Learned estimates of DFT results for materials that may not exist (not first-principles results):

AgGaTeSe (Cc), N on Se's site, in the growth that favours it most by ML-r²SCAN+rVV10 with HSE06 band edges (remark: further charges may be stable) => defect formation energy at the valence band maximum (q = -1) 2.90 eV